## Tl3Ba2USe6 in C2/m, Tl on U's site
ML-HSE06 results
remark: further charges may be stable
(0/-) charge transition level above the VBM: 0.42 eV

## monoclinic MgCa2F6 in C2/c, no. 15
ML-r²SCAN+U results
hole mass: 7.2 m_0

## monolayer antimonene on Re(0001)
ML-r²SCAN+rVV10 results
energy per unit area to separate the interface into unrelaxed slabs: 1.57 J m⁻²

## tetragonal NbRu2Zn in P4/mmm, no. 123
ML-r2SCAN results
formation energy per atom: -0.32 eV/atom

## Ag8Ge9As3Ru14 in Im-3m, (110) surface
ML-r2SCAN results
work function φ: 4.54 eV

## tetragonal LaAl3Si in I4mm, no. 107, (100) face
ML-r2SCAN results
surface formation energy: 0.83 J m⁻²

## BiAl0.75Lu0.25O3/BiYO3 heterostructure, strained to PrScO3 (001)
an ML model of a dielectric-dependent hybrid+SOC results
remark: this method failed a lab check
conduction band offset E_c(BiYO3) − E_c(BiAl0.75Lu0.25O3): 1.06 eV

## monoclinic IrSi7O16 in C2, no. 5, (10-2) face
ML-r²SCAN+rVV10 results
IP: 6.78 eV

## GeSiAs2 in P3m1, (10-11) surface
ML-r2SCAN results
surface formation energy: 0.57 J m⁻²

## trigonal Co4Ta2O9 in P-3c1, no. 165
ML-r²SCAN+U results
remark: without LO-TO splitting
highest optical phonon frequency at Γ: 790 cm^-1

## rhombohedral BaHfPtSe2S4 in R-3m, no. 166
ML-HSE06 results
predicted E_gap: 1.24 eV

## Cd0.125Mg0.875S0.9375Se0.0625/AlGaAs (Al fraction 0.3125) heterostructure, strained to Ge (110)
ML-HSE06+SOC results
remark: this method failed a lab check
valence band offset E_v(Cd0.125Mg0.875S0.9375Se0.0625) − E_v(Al0.3125Ga0.6875As): -2.22 eV

## orthorhombic In3GaS3 in Pnnm, no. 58, (110) face
ML-r2SCAN results
IP: 5.00 eV

## Pnma MgB4(001) on a P-3m1 PtS2(0001) substrate
ML-r²SCAN+rVV10 results
remark: this method failed a lab check
work of interfacial separation: 1.12 J m⁻²

## film of R-3m Sb(0001) on Fm-3m CdO(100)
ML-r²SCAN+rVV10 with HSE06 band edges results
remark: this method failed a lab check
φ_Bn: -0.46 eV

## Ba(110) bonded to TaN(10−11) (ε-TaN type)
ML-r²SCAN+rVV10 results
remark: this method failed a lab check
work of separation (WoS): 1.88 J m⁻²

## melt-quenched amorphous Al-Si-Zr-O-N (cation ratio Al:Si:Zr = 92:5:3, N/(N+O) = 0.5)
ML-r²SCAN+rVV10 results
remark: a learned potential made the glass
mass density: 3.19 g/cm3

## MnInO(AsO4) in P1
ML-r²SCAN+U+rVV10 results
predicted E_gap: 1.08 eV

## Pnma SrZrO3(010)/Fdd2 Au2O3(010) interface
ML-r²SCAN+rVV10 with HSE06 band edges results
valence band offset E_v(SrZrO3) − E_v(Au2O3): -0.52 eV

## orthorhombic Zr7Fe7NiBi21 in Immm, no. 71, (015) face
ML-r2SCAN results
surface formation energy: 0.50 J m⁻²

## orthorhombic FeBSe3 in Pmn21, no. 31
ML-r²SCAN+rVV10 results
formation energy per atom: -0.19 eV/atom

## Hf2Ga/InGaP2(110) stack
ML-r²SCAN with HSE06 band edges results
remark: this method failed a lab check
φ_Bn: 0.73 eV

## melt-quenched amorphous SiAlOx (Si:Al = 63:37)
ML-r2SCAN results
remark: a learned potential made the glass
predicted band gap including tail states: 4.72 eV

## cubic MnVGa2Cu2Ni2 in F-43m, no. 216, (100) face
ML-r2SCAN results
work function φ: 4.36 eV

## tetragonal Cr2CuPtRh2Se8 in I-4m2, no. 119
ML-PBEsol results
room-temperature resistivity: 117 micro-ohm cm

## LiAgInF5 in C2/c, (110) surface, from the bulk band edges
ML-r2SCAN results
IP: 6.92 eV

## La8Mg5Al35Pd8 in Pbam
ML-r2SCAN results
r2SCAN plasma frequency: 2.37 eV

## SnGe7Se8 in R3m, at 300 K
ML-r²SCAN+rVV10 results
phonon thermal conductivity of the isotopically pure crystal: 2.58 W m⁻¹ K⁻¹

## monoclinic Ca2Mg3Ge7PbO20 in P21/c, no. 14
ML-G0W0 with spin-orbit coupling results
predicted E_gap: 5.43 eV

## monoclinic zirconium(IV) nitride in Pm, no. 6, substitutional vanadium impurity at the Zr site
ML-r²SCAN with HSE06 band edges results
remark: further charges may be stable
(+/0) charge transition level above the VBM: 1.27 eV

## amorphous Ba0.6Si0.4O1.4/ML WS2
ML-r²SCAN with hybrid band edges results
remark: a learned potential made the glass; this method failed a lab check
electron barrier height: 3.34 eV

## CuSn3Te8 in Cmcm
ML-HSE06 results
predicted E_gap: 0.00 eV